Calculated results with some random noise added

When the S_O-F_i pair in monoclinic HfO2 (P21/c) is calculated with approximate HSE06 (remark: S_O–F_i can rearrange into a lower defect; the host may rearrange around F_i(0); F_i can rearrange into a lower defect), the energy gain upon S_O(+2) + F_i(0) → S_O–F_i(+2) is 2.2 eV.
We ran approximate HSE06 on Cu at an interstitial site adjacent to a single C atom replacing O in α-Al2O3 (remark: C_O–Cu_i(+5) can rearrange into a lower defect; C_O–Cu_i(+5) may not be converged; C_O–Cu_i(+4) may not be converged; the host may rearrange around C_O–Cu_i(+5); a level of C_O–Cu_i may be missing) and found that its +5/+4 charge-state transition energy above the VBM is 1.56 eV.